Machine-learning estimates for possibly hypothetical materials (not first-principles results)

We ran ML-r²SCAN on cubic FeNiZnGa (F-43m, No. 216) and found that its cohesive energy with spin-orbit coupling is 3.5 eV/atom.
We ran ML-r²SCAN+U on tetragonal CrKVO6 (P42nm, No. 102) and found that its minimum lattice thermal conductivity is 0.9 W/(m K).
We ran ML-r²SCAN on orthorhombic Ca6Hf2Ga11Pt9 (Cmcm, No. 63) and found that its interband ε2 (0.5 eV) is 82.
We ran ML-r²SCAN+U on cubic K4NaLa3Cu3O12 (Pm-3m, No. 221) and found that its magnetisation is 0.03 T.